Task: estimate the ML-HSE06, on the structure from r²SCAN result for MgAl2GeN4 (space group I-42m).
Answer: electronic contribution to the relative permittivity at the HSE06 level 4.36

Task: estimate the ML-r²SCAN+rVV10 result for Pb(111)/InTaO4(010) (remark: this method failed a lab check).
Answer: W_sep 0.68 J/m2

Task: estimate the ML-r²SCAN+U result for Li3FeO4 (space group I-43m).
Answer: electron band mass 3.4 m_0

Task: estimate the ML-DFT-HSE06 result for a (01-11) slab of Be3WN4 (space group P-3m1) (from the bulk band edges).
Answer: ionisation energy 6.19 eV

Task: estimate the ML-r²SCAN+rVV10 result for Ir4Si5(100)/PdSb2(100) (remark: this method failed a lab check).
Answer: W_sep 1.86 J/m2

Q: What does ML-DFT-r2SCAN give for NaAgHfS3 (space group P2_1/m) (temperature: 300)?
A: The direction-averaged phonon thermal conductivity of the isotopically pure crystal at 300 K from the Boltzmann transport equation with r2SCAN is 1.01 W/(m K).

Task: estimate the ML-r²SCAN+rVV10 and HSE06 result for Mg4Ga3AsP4 (space group C2).
Answer: static εr 14.4

Q: What does ML-DFT-r2SCAN give for VPtLa2 (space group P4/mmm)?
A: The plasma frequency is 3.06 eV.

Q: What does ML-DFT-r2SCAN give for a neutral O vacancy (V_{O}) in Bi2IrW3Cl4O8 (space group Cm) (oxygen-rich environment)?
A: The formation energy is 4.20 eV.

Task: estimate the ML-r²SCAN+rVV10 with HSE06 band edges result for Tl(0001)/BaSO4(001).
Answer: electron barrier height 3.57 eV

Q: What does ML-r²SCAN+rVV10 give for Cu(111)/LiCl(110) (remark: this method failed a lab check)?
A: The W_sep is 0.54 J/m2.

Q: What does ML-r²SCAN+rVV10 with HSE06 band edges give for a film of HfN(100) on AgSbF6(100) (remark: this method failed a lab check)?
A: The electron barrier height is 0.02 eV.

Task: estimate the ML-r²SCAN+rVV10 result for C32H22Cd2In6O14 (space group P-1).
Answer: modulus of elasticity in shear 10.5 GPa

Q: What does ML-HSE06 on a learned potential's paths give for S diffusion via vacancies in MgS (space group Fm-3m) (ion charge: -2, path: the easiest)?
A: The E_mig is 1.75 eV.

Q: What does ML-r²SCAN+rVV10 give for La8SnBi4Te3 (space group R-3m)?
A: The plasma frequency is 3.17 eV.

Task: estimate the ML-r²SCAN+D3 result for amorphous silicon-selenium (12 at.% Si and 88 at.% Se) (remark: a learned potential made the glass).
Answer: formation energy per atom (ΔEf) -0.08 eV per atom

Q: What does ML-DFT-r2SCAN give for cobalt-calcium-nickel-boron glass (82 at.% Co, 10 at.% Ca, 4 at.% Ni and 4 at.% B) (remark: a learned potential made the glass; the modulus is about 15% above a fully relaxed glass's)?
A: The elastic modulus (E) is 108 GPa.

Q: What does ML-DFT-r2SCAN give for Hf2Cr2Pd (space group I4/mmm)?
A: The heat of formation is -0.21 eV per atom.

Task: estimate the ML-r²SCAN+rVV10 result for PdSeCl2 (space group P-1).
Answer: direction-averaged phonon thermal conductivity of the isotopically pure crystal at 300 K from the Boltzmann transport equation with r2SCAN 3.14 W/(m K)

Q: What does ML-DFT-r2SCAN give for AgBi3O6 (space group Cmc2_1)?
A: The bulk modulus K is 83 GPa.

Task: estimate the ML-r²SCAN+U result for CaV3O8 (space group C2/c).
Answer: bulk modulus K 72 GPa

Task: estimate the ML-r²SCAN+rVV10 with HSE06 band edges result for ZnCr2O4(100)/CoAl2O4(100).
Answer: valence band offset (ZnCr2O4 relative to CoAl2O4) 0.03 eV

Q: What does ML-DFT-r2SCAN give for Zn2NiO3 (space group Cmc2_1)?
A: The ε_inf is 4.88.

Task: estimate the ML model of the study of a defect (r²SCAN, against HSE06's band edges) result for an interstitial H atom (H_{i}) in BaSe (space group I4/mmm) (remark: further charges may be stable).
Answer: E_f(defect) at EF = (EV + EC)/2 for the most favorable chemical potentials 1.59 eV

Q: What does ML-r²SCAN+rVV10 with HSE06 band edges give for a N-on-Se substitution (N_{Se}) in Be2ZnIn2Se6 (space group Cc) (at the chemical potential limit most favorable to the defect) (remark: further charges may be stable)?
A: The ΔHf (EF = E_VBM + Eg/2) is 2.27 eV.

Task: estimate the ML-r²SCAN with HSE06 band edges result for HfSi2 on H-terminated diamond(001) (remark: this method failed a lab check).
Answer: electron barrier height 4.66 eV

Task: estimate the ML-DFT-r2SCAN result for the (001) surface of CrNi3P4 (space group Pm).
Answer: vacuum work function 5.09 eV

Q: What does ML-r²SCAN+rVV10 give for a (0001) slab of NaAlP2S6 (space group P-31c)?
A: The ionisation energy is 6.76 eV.

Q: What does ML-r²SCAN+U give for TiIn2O6 (space group Cm) (remark: without LO-TO splitting)?
A: The highest optical phonon frequency at Γ is 966 1/cm.

Q: What does ML-DFT-r2SCAN give for Na3LiBiMoO7 (space group C2/m)?
A: The static εr is 19.5.

Task: estimate the ML-r²SCAN+rVV10 result for LiRhO2(10-14)/TiC(100) (remark: this method failed a lab check).
Answer: W_sep 2.96 J/m2

Task: estimate the ML-RPBE result for a (001) slab of BeIn2I4 (space group P2_1).
Answer: H adsorption energy (RPBE) 1.31 eV